Estimates, from a fitted model

Columns: ML-estimated out-of-plane lattice constant [Å]; ML-estimated formation energy [eV/atom]
tetragonal Sr₁₃Si₆Sn₈As₂₂ (I-42m, tetragonal): 10.62 -0.73
NdOBi2 (P4/nmm): 11.26 -1.6
tetragonal SbI₃F₂ (I4, tetragonal): 8.93 -1.0
S4O9 (R-3): 6.92 -1.2
hexagonal SrHfSi₃O₉ (P-6c2, hexagonal): 9.48 -3.4
tetragonal LuGe₂Pd₂ (I4/mmm, tetragonal): 9.89 -0.77
hexagonal SnOsAs (P-62m, hexagonal): 5.09 -0.12
Tb6MgSiSnSe14 (P63): 6.58 -1.6
Bi0.41PtPb1.59 (I4/mcm): 7.81 -0.26
tetragonal SmAsS₄ (I4₁/acd, tetragonal): 12.49 -1.0
Nb3Zn0.0804Co0.9246S6 (P6322): 12.40 -1.2
tetragonal Ca₆Cu₃N₅ (P4₂mc, tetragonal): 7.67 -0.72
Dy3Te4O12F (P63mc): 8.18 -2.4
tetragonal Li₀.₃Cs₀.₇YbF₄ (I4₁/a, tetragonal): 9.88 -3.9
Sr3Fe2Cu2S2O5 (I4/mmm): 18.40 -2.0
tetragonal TeNi₂As₂ (I4/mmm, tetragonal): 12.24 -0.29